{"formula": "F-43m BAs(110) on Pnma CaTiO3(100), fit 2", "xc": "ML-r2SCAN+rVV10", "interface dipole [eV]": 1.46}
{"formula": "AlInAs2(001) [zincblende (100)] on a SrZrN2(10-14) substrate", "xc": "ML-r2SCAN+rVV10", "interface dipole [eV]": 1.90}
{"formula": "InAs(110) on a BaH2(001) substrate, coincidence cell 2", "xc": "ML-r2SCAN+rVV10", "interface dipole [eV]": 2.16}
{"formula": "P-3m1 MgCl2(0001) on R-3m LiCoO2(10-14)", "xc": "ML-r2SCAN+rVV10", "interface dipole [eV]": -0.19}